compound	space group	system	theory	remark	result
P21/m PbTi3O7(001) on P-3m1 ZnI2(0001)	-	-	ML-r2SCAN+rVV10 with HSE06 band edges	-	valence offset (film less substrate) -0.24 eV
interface of BiScO3 with SrSnO3 on PbSnO3(001)	-	-	an ML model of a dielectric-dependent hybrid + spin-orbit coupling	this method failed a lab check	electron barrier from the first layer into the second -0.57 eV
Mo5Si3(110) on a SrSnO3(101) substrate, coincidence cell 3	-	-	ML-r2SCAN+rVV10 with HSE06 band edges	this method failed a lab check	electron barrier 0.10 eV
orthorhombic Ti4ZnB6	Cmmm	(151)-oriented surface	ML-DFT (PBEsol)	-	surface energy 3.04 J/m2
Li5Al10Nb3V2N20	P21	-	ML-r2SCAN meta-GGA	-	static dielectric constant 11.5
TiB2(0001) deposited on SiGe(110)	-	-	ML-r2SCAN+rVV10	this method failed a lab check	work of separation 4.16 J/m²
Ag2MgSiS4	Pmn21	-	ML-r2SCAN+rVV10, quasi-harmonic to first order	-	mean linear thermal expansion at 300 K by r2SCAN 6.8 10⁻⁶/K
Mg2SiO4	Fd-3m	Ga on Si's site, in the growth that favours it most	ML-r2SCAN with HSE06 band edges	further charges may be stable	formation energy with Fermi level in mid gap 0.00 eV
orthorhombic YCu6Au6	C222_1	-	ML-r2SCAN meta-GGA	-	shear modulus 34.1 GPa
orthorhombic CaCl2·2H2O	Pbcn	-	ML-r2SCAN+rVV10	-	estimated band gap 6.08 eV
trigonal MnSiO3	P3m1	V_Mn migration, ion charge: 2, path: the easiest	ML-r2SCAN on a learned potential's paths	-	migration barrier 0.97 eV
tetragonal Cr3B2	P4/mbm	-	ML-r2SCAN meta-GGA	-	shear modulus 219 GPa
NaTi(GeO2)2	R-3m	-	ML-r2SCAN meta-GGA	-	estimated band gap 0.00 eV
Ca5P3O12F(0001) deposited on CaMg2Bi2(10-11)	-	-	ML-r2SCAN+rVV10 with HSE06 band edges	-	valence offset (film less substrate) -5.20 eV
amorphous Si44Sb7Se49 (at.%)	-	-	ML-r2SCAN+D3	a learned potential made the glass	estimated gap without tail states 1.81 eV
Gd2Mg2O5	P21/m	-	ML-r2SCAN meta-GGA	without LO-TO splitting	highest zone-center phonon frequency 663 cm-1
hexagonal Sc5TcGa3	P6_3/mcm	(0001)-oriented surface	ML-r2SCAN meta-GGA	-	work function 3.13 eV
P6/mmm LaZn5(11-21) on F-43m GaAs(100), fit 2	-	-	ML-r2SCAN+rVV10 with HSE06 band edges	this method failed a lab check	electron barrier 0.81 eV
trigonal ordered GaSe0.5S0.5	P-3m1	(0001)-oriented surface	ML-r2SCAN+D4	-	ionization energy 5.98 eV
amorphous Sb24Se59S17 (at.%)	-	-	ML-r2SCAN+rVV10	a learned potential made the glass	density 4.58 g/cm³
rhombohedral Zn21Fe2Ni40Pd6	R-3m	-	ML-r2SCAN meta-GGA	-	phonon-limited resistivity at 300 K 10.5 μΩ cm
hexagonal Co2Ge	P6_3/mmc	(0001)-oriented surface	ML-r2SCAN meta-GGA	-	surface energy 1.28 J/m2
tetragonal Hg2GeS2	P-4m2	-	ML-r2SCAN+rVV10	-	estimated band gap 0.00 eV
Sr3GeO	Pnma	Eu on Sr's site	ML-r2SCAN+rVV10 with HSE06 band edges	further charges may be stable	transition level above valence band (+1/0) 0.18 eV